Estimates from a network trained on simulations for known or invented materials.

* Zr15VO32 (#1): ML-G0W0 with spin-orbit coupling predicted E_gap 3.10 eV
* Cs2TeCl6(110)/Ca3BiN(100) stack: ML-r2SCAN+rVV10 with HSE06 band edges valence band lineup (Cs2TeCl6 measured from Ca3BiN) -3.03 eV
* BTe3 (#63), migration of the B vacancy, path: the easiest: ML-r2SCAN+rVV10 on a learned potential's paths migration energy barrier 1.28 eV
* Ca3Al3NbSi2O14 (#150), F_O defect: ML-HSE (remark: further charges may be stable) (0/1+) donor level above the valence band 4.54 eV
* ZnIn2PbP4 (#121): ML-r2SCAN+rVV10 shear modulus μ 33.4 GPa
* Y4GeO8 (#225): ML-r²SCAN average electron effective mass 0.50 m₀
* Hf3Tl deposited on HfO2: ML-r²SCAN (remark: a learned potential made the glass) unrelaxed Wad 2.82 J/m2
* Hf3H6BrN3O4 (#36): ML-GW (G0W0@r2SCAN) predicted E_gap 5.77 eV